Estimated by a model fitted to DFT

At the estimated r²SCAN+rVV10 level, Sc(0001) on B-ended NbB2(0001) (aluminium diboride structure) (remark: this method has passed no lab check, and failed one on pairs that react) shows an ideal work of separation of 6.57 J/m^2. According to estimated r²SCAN+rVV10, P6_3/mmc Ru (10-11) on an I4_1/amd YPO4 (110) substrate (remark: this method failed a lab check: work of separation) has an ideal work of separation of 1.03 J/m^2.